{"compound": "Mn3In4Si2", "space_group": "C2/m", "method": "ML-DFT-r2SCAN", "bare intraband plasma frequency ħω_p [eV]": 3.08}
{"compound": "Sc2NbAg5Si2", "space_group": "P4/mbm, tetragonal", "method": "ML-DFT-r2SCAN", "bare intraband plasma frequency ħω_p [eV]": 2.53}
{"compound": "HfZr2Co", "space_group": "Cmcm, orthorhombic", "method": "ML-DFT-r2SCAN", "bare intraband plasma frequency ħω_p [eV]": 2.90}
{"compound": "La5InSi2", "space_group": "I4/mcm", "method": "ML-DFT-r2SCAN", "bare intraband plasma frequency ħω_p [eV]": 1.73}
{"compound": "CeZn3As4Pd13", "space_group": "Pmmm, orthorhombic", "method": "ML-DFT-r2SCAN", "bare intraband plasma frequency ħω_p [eV]": 3.17}
{"compound": "HfPtAl2", "space_group": "Cmcm", "method": "ML-DFT-r2SCAN", "bare intraband plasma frequency ħω_p [eV]": 4.03}
{"compound": "Pd6Cu5Bi", "space_group": "P4/mmm, tetragonal", "method": "ML-r2SCAN+rVV10", "bare intraband plasma frequency ħω_p [eV]": 4.60}
{"compound": "Ca2Ag2Au3", "space_group": "C2/m", "method": "ML-DFT-r2SCAN", "bare intraband plasma frequency ħω_p [eV]": 5.04}
{"compound": "Ca2RhPdZn", "space_group": "Imm2, orthorhombic", "method": "ML-DFT-r2SCAN", "bare intraband plasma frequency ħω_p [eV]": 4.51}
{"compound": "ZrNi6In", "space_group": "P4/mmm", "method": "ML-DFT-r2SCAN", "bare intraband plasma frequency ħω_p [eV]": 2.96}
{"compound": "Co8Cu", "space_group": "R-3, rhombohedral", "method": "ML-DFT-r2SCAN", "bare intraband plasma frequency ħω_p [eV]": 6.80}
{"compound": "NbRhAuZn", "space_group": "P4mm", "method": "ML-DFT-r2SCAN", "bare intraband plasma frequency ħω_p [eV]": 5.39}
{"compound": "CaPd4ZnSb2", "space_group": "R-3m, rhombohedral", "method": "ML-DFT-r2SCAN", "bare intraband plasma frequency ħω_p [eV]": 4.88}
{"compound": "Ga3Au4Cu", "space_group": "Pmmm, orthorhombic", "method": "ML-DFT-r2SCAN", "bare intraband plasma frequency ħω_p [eV]": 7.52}
{"compound": "Ho7Ta8AlV6", "space_group": "R-3m", "method": "ML-DFT-r2SCAN", "bare intraband plasma frequency ħω_p [eV]": 2.02}
{"compound": "BaRhNiSn2", "space_group": "P4/nmm, tetragonal", "method": "ML-DFT-r2SCAN", "bare intraband plasma frequency ħω_p [eV]": 3.60}